Approximate values from a learned model for known or invented materials (not calculations):

ML-r2SCAN+rVV10 run on Ga(010) coating on BaF₂(111) (fluorite structure) (remark: this method failed a lab check) finished: separation work = 0.38 J/m^2
ML-r2SCAN+rVV10 run on K(110) coating on YF₃(001) (β-YF3 structure) (remark: this method failed a lab check) finished: separation work = 0.53 J/m^2
ML-r2SCAN+rVV10 run on Ta(110) on WO3(001) (monoclinic tungsten trioxide structure) (remark: this method failed a lab check) finished: separation work = 2.81 J/m^2
ML-r2SCAN+rVV10 run on Bi(0001) coating on Li₂O(111) (antifluorite structure) (remark: this method failed a lab check) finished: separation work = 0.27 J/m^2
ML-r2SCAN+rVV10 run on Pt(111) coating on Ta-terminated TaB₂(0001) (aluminium diboride structure) (remark: this method failed a lab check) finished: separation work = 6.12 J/m^2
ML-r2SCAN+rVV10 run on Al(111) coating on GeO₂(110) (rutile structure) (remark: this method failed a lab check) finished: separation work = 1.56 J/m^2
ML-r2SCAN+rVV10 run on Cu(001) coating on Ti-terminated Ti₂GaC(0001) (211 MAX structure) (remark: this method failed a lab check) finished: separation work = 4.29 J/m^2
ML-r2SCAN+rVV10 run on Re(0001) coating on Mo-terminated Mo₃Si(001) (A15 structure) (remark: this method failed a lab check) finished: separation work = 4.53 J/m^2
ML-r2SCAN+rVV10 run on Zr(0001) on V-ended V3Si(111) (A15 structure) (remark: this method failed a lab check) finished: separation work = 3.93 J/m^2
ML-r2SCAN+rVV10 run on Pt(111) on TaSi2(0001) (C40 structure) (remark: this method failed a lab check) finished: separation work = 5.23 J/m^2
ML-r2SCAN+rVV10 run on Bi(0001) coating on B-terminated W₂B(001) (CuAl2 structure) (remark: this method failed a lab check) finished: separation work = 1.04 J/m^2
ML-r2SCAN+rVV10 run on Fe(110) coating on Ti-terminated Ti₅Si₃(0001) (Mn5Si3 structure) (remark: this method failed a lab check) finished: separation work = 3.66 J/m^2
ML-r2SCAN+rVV10 run on Pb(111) coating on NaTaO₃(120) (orthorhombic perovskite structure) (remark: this method failed a lab check) finished: separation work = 0.28 J/m^2
ML-r2SCAN+rVV10 run on CoAl(110) on HfSiO4(101) (zircon structure) (remark: this method failed a lab check) finished: separation work = 1.36 J/m^2
ML-r2SCAN+rVV10 run on Au(001) coating on NaF(110) (rock salt structure) (remark: this method failed a lab check) finished: separation work = 0.53 J/m^2
ML-r2SCAN+rVV10 run on Pd(001) coating on Ti-terminated Ti₂SnC(0001) (211 MAX structure) (remark: this method failed a lab check) finished: separation work = 5.77 J/m^2